Output of a DFT surrogate for known or invented materials:

[ML-r²SCAN+rVV10 with HSE06 band edges] CdV₂SiS₃Se (Cm), antimony atom occupying a silicon lattice site (Sb_Si) (remark: further charges may be stable): acceptor level (-/0) above E_v = 1.35 eV
[ML-DFT-HSE06] BiB₂O₄F (P3₂), arsenic atom occupying a fluorine lattice site (As_F) (remark: further charges may be stable): acceptor level (-/0) above E_v = 3.12 eV
[ML-r²SCAN with HSE06 band edges] Sr₂Sn intermetallic (Pnma), antimony atom occupying a tin lattice site (Sb_Sn) (remark: further charges may be stable): acceptor level (-/0) above E_v = 0.77 eV
[ML-r²SCAN with HSE06 band edges] KTcO₄ (potassium tetraoxotechnetate(VII)) (I4₁/a), niobium atom occupying a technetium lattice site (Nb_Tc) (remark: further charges may be stable): acceptor level (-/0) above E_v = 3.14 eV
[ML-r²SCAN+rVV10 with HSE06 band edges] BaScTe₃ (barium scandium telluride) (C2/m), tellurium-site vacancy (V_Te) (remark: further charges may be stable): acceptor level (-/0) above E_v = 0.91 eV
[ML-r²SCAN with HSE06 band edges] enargite-type copper(I) tetrathiophosphate, oxygen atom occupying a sulfur lattice site (O_S) (remark: further charges may be stable): acceptor level (-/0) above E_v = 1.90 eV
[ML-DFT-HSE06] Y₂O₄ (C2/m), carbon atom occupying an oxygen lattice site (C_O) (remark: further charges may be stable): acceptor level (-/0) above E_v = 3.82 eV
[ML-DFT-HSE06] CdZnSe2 (P-4m2), Co on Cd's site (remark: further charges may be stable): acceptor level (-/0) above E_v = 2.06 eV
[ML-DFT-HSE06] Cu2HfTe2Se (C2/m), Fe on Hf's site (remark: further charges may be stable): acceptor level (-/0) above E_v = 0.00 eV
[ML-DFT-HSE06] Mg₅B₃O₉F (Pnma), sulfur atom occupying a fluorine lattice site (S_F) (remark: further charges may be stable): acceptor level (-/0) above E_v = 2.79 eV
[ML-r²SCAN with HSE06 band edges] Cs₄WO₅ (cesium tungsten oxide) (P1̄), niobium atom occupying a tungsten lattice site (Nb_W) (remark: further charges may be stable): acceptor level (-/0) above E_v = 1.56 eV
[ML-r²SCAN with HSE06 band edges] BaBi₂O₆ (barium bismuth oxide) (P3̄1m), potassium atom occupying a barium lattice site (K_Ba) (remark: further charges may be stable): acceptor level (-/0) above E_v = 1.00 eV
[ML-DFT-HSE06] Ga₂SrSi₂O₈ feldspar, titanium atom occupying a gallium lattice site (Ti_Ga) (remark: further charges may be stable): acceptor level (-/0) above E_v = 5.77 eV
[ML-r²SCAN with HSE06 band edges] GaSiAs (P3m1), boron atom occupying an arsenic lattice site (B_As) (remark: further charges may be stable): acceptor level (-/0) above E_v = 0.07 eV
[ML-DFT-HSE06] BiOCl (bismuth(III) oxychloride) (P4/nmm), lead atom occupying a bismuth lattice site (Pb_Bi) (remark: further charges may be stable): acceptor level (-/0) above E_v = 0.72 eV
[ML-DD-RSH-CAM] Rb₃MnS₃ (rubidium manganese sulfide) (P2₁/c), rubidium-on-sulfur antisite defect (Rb_S) (remark: further charges may be stable): acceptor level (-/0) above E_v = 2.46 eV
[ML-DFT-HSE06] GePo₂O₆ (P2₁/c), chromium atom occupying a polonium lattice site (Cr_Po) (remark: further charges may be stable): acceptor level (-/0) above E_v = 2.13 eV
[ML-r²SCAN with HSE06 band edges] NaDyF4 (Pnma, no. 62), dysprosium on the fluorine site (remark: further charges may be stable; 4f levels left out): acceptor level (-/0) above E_v = 8.01 eV
[ML-DFT-HSE06] K₂Na₄Cu₂O₅ (potassium sodium copper oxide) (P4₂/mnm), nitrogen atom occupying an oxygen lattice site (N_O) (remark: further charges may be stable): acceptor level (-/0) above E_v = 2.57 eV
[ML-r²SCAN+rVV10 with HSE06 band edges] CaInP12ON21 (P21/m), I on O's site (remark: further charges may be stable): acceptor level (-/0) above E_v = 2.65 eV
[ML-DFT-HSE06] CsRe3Se4Br2 (P21/c), interstitial Cs (remark: further charges may be stable): acceptor level (-/0) above E_v = 1.99 eV
[ML-DFT-HSE06] Ag₉Cr₃PN₂O₉ (I4mm), nitrogen-site vacancy (V_N) (remark: further charges may be stable): acceptor level (-/0) above E_v = 1.25 eV
[ML-DFT-HSE06] GaN (P63mc), Co on Ga's site (remark: further charges may be stable): acceptor level (-/0) above E_v = 1.55 eV
[ML-DFT-HSE06] BaSe₃ (barium triselenide) (P4̄2₁m), phosphorus atom occupying a selenium lattice site (P_Se) (remark: further charges may be stable): acceptor level (-/0) above E_v = 0.89 eV